amorphous Mg55La25Si20 oxynitride with 40% N; ML-r²SCAN (remark: a learned potential made the glass); energy of formation -2.24 eV per atom
amorphous Fe74Ba26 oxide; ML-r²SCAN+rVV10 (remark: a learned potential made the glass); formation energy E_f -2.34 eV per atom
tin niobate [Fm-3], tin vacancy (V_Sn); ML-HSE (remark: further charges may be stable); (+1/0) donor level above the valence band 0.55 eV
C9H13N5O5 [P21]; ML-r²SCAN (remark: without LO-TO splitting); highest optical phonon frequency at Γ 3412 cm^-1
lithium metathiogermanate [R-3], hydrogen in an interstitial position (H_i); an ML model of the study of a defect (r²SCAN, against HSE06's band edges) (remark: further charges may be stable); mid-gap defect formation energy in the most favourable chemical-potential limit 1.18 eV
Ca3H4O8Si2V2 [C2/c]; ML-r²SCAN; estimated band gap 1.12 eV
Ca3MgZn8 [P-1], neutral zinc vacancy (V_Zn), Zn-rich limit; ML-r²SCAN; formation enthalpy 0.77 eV
RbBe2PH2 [Cmcm]; ML-r²SCAN; average lattice thermal conductivity κL at 300 K without isotope scattering (Boltzmann transport equation, r2SCAN) 5.1 W/m·K
Nb2O5(111) (B-type pentoxide structure)–CuAu(101) interface; ML-r²SCAN+rVV10 (remark: this method failed a lab check); interfacial work of separation 0.73 J m-2
Co3Sc/ZrO2 stack, with 7 interfacial O atoms per nm²; ML-r²SCAN (remark: a learned potential made the glass); work per unit area to separate the interface without relaxation 3.78 J m-2
largely disordered Rh3Y/ZrO2 stack; ML-r²SCAN (remark: a learned potential made the glass); work per unit area to separate the interface without relaxation 3.74 J m-2
full-Heusler Ni2SnTi(3 1 1); ML-r²SCAN; OH adsorption energy using the regularized-restored SCAN (r²SCAN) functional -1.71 eV